Surrogate-model predictions

monoclinic HfO2, barium at a hafnium site paired with rhenium at a hafnium site by ML-estimated HSE06 -> charge-conserving binding energy for Ba_Hf(-2) + Re_Hf(0) → Ba_Hf–Re_Hf(-2) 0.27 eV